These calculated values have been blurred a little, so none is exact.

In the case of TiN(100)/single-layer antimonene (remark: this method failed a lab check: a barrier's change between two contacts, against spectra), the electron injection barrier from approximate r2SCAN+rVV10 with HSE06 band edges is about -0.2 eV.
Within the approximate HSE06 + SOC approximation, the E_seg (bulk → site) for Sn_Si at the a-Mo0.33Si0.67/Si contact (plane 3, site 2, 4 Si neighbours, sample 2) takes the value about 0.04 eV.
The entry for a vertical MoSSe/PdSe2 heterostructure of monolayers records the approximate r2SCAN+rVV10 with HSE06 band edges E_c(top layer) - E_c(bottom layer) as about 0.42 eV.
For the E_v(bottom layer) - E_v(top layer) for a vertical GaS/MgAl2S4 heterostructure of monolayers (remark: this method failed a lab check: barrier for holes), the approximate r2SCAN+rVV10 with HSE06 band edges value is about 0.80 eV.
As for the Ti-Zr pair (Ti_Ga–Zr_Ga) in beta-gallium oxide (C2/m), the binding energy (isolated defects minus complex) for Fermi level at the host's own trapped hole's level with approximate HSE comes out at about -0.22 eV.
Question: For Ba in Ta at 700 K, what is the segregation energy at the most favourable site in approximate r²SCAN? Answer: -2.02 eV.
System: P63/mmc Sc2O2S(0001) on R-3m RbLuO2(0001); functional: approximate r2SCAN+rVV10; work of separation (WoS): 0.75 J/m².
The table lists the approximate r²SCAN partitioning energy (bulk Ge minus bulk Si0.25Ge0.75) for Bi_Ge or Bi_Si at the Ge/Si0.25Ge0.75(001) heterointerface (1.59·10¹⁴ at./cm²) (remark: the alloy is an ordered stand-in) as about 0.12 eV.
We report the approximate PBE0 E(+2/+1) - E_VBM for a vacancy of In next to interstitial H in bixbyite In2O3 (Ia-3) (remark: the host may rearrange around v_In–H_i(+2); the host may rearrange around v_In–H_i(+1)) as about 0.86 eV.
The impurity energy at the interface relative to the Ge interior for Bi_Ge or Bi_Si at the Ge/Si0.25Ge0.75(001) heterointerface (1.59·10¹⁴ at./cm²) (remark: the alloy is an ordered stand-in), according to approximate HSE, is about 0.02 eV.
Approximate r2SCAN+rVV10 with HSE06 band edges | R-3m Al4C3(0001) on Pnma Ca2Si(100) | E_v(film) - E_v(substrate) | -2.03 eV
